Machine-learning estimates, not calculations

| crystal | space group | case | theory | result |
|---|---|---|---|---|
| wurtzite GaN | P63mc | As occupying one Ga site adjacent to the Cl interstitial | ML-estimated HSE06 | binding energy of the pair in charge state +2 0.25 eV |
| zinc-blende GaAs | - | Mn_Ga substitution paired with substitutional Si on the Ga sublattice | ML-predicted HSE06 | binding energy (positive if they attract) (Fermi level at mid-gap) 0.34 eV |
| Hf0.5Zr0.5O2 in hafnia's polar orthorhombic form, with Hf and Zr in alternate (001) planes | - | Ba on the Zr sublattice adjacent to N substituting for O | estimated HSE06 | complex binding energy with E_F at the host's own trapped hole's level 0.13 eV |
| c-In2O3 | - | Ga_O-Sn_In complex | ML-estimated HSE06 | binding energy (positive if they attract) (Ga_O(-1) + Sn_In(+1) → Ga_O–Sn_In(0)) 0.84 eV |